Machine-learning estimates, not calculations

* 4H-SiC [P63mc], Bi on Si's site next to Cl on C's site: ML-HSE06 (remark: shallow levels aren't counted) location of ε(+4/+2) above the valence band edge 0.58 eV
* zinc-blende GaAs, extra Co atom between lattice sites directly beside Sn substituting for Ga: estimated HSE06 (remark: shallow levels aren't counted) E(+2/0) − E_VBM 1.22 eV
* monoclinic ZrO2, Sn_Zr-Zn_Zr complex: estimated HSE06 (remark: shallow levels aren't counted) transition level above valence band (0/-2) 1.26 eV
* wurtzite AlN, P_N substitutional defect in the first coordination shell of As substituting for N: estimated HSE06 (remark: shallow levels aren't counted) ε(+3/+2) referenced to the valence band edge 0.37 eV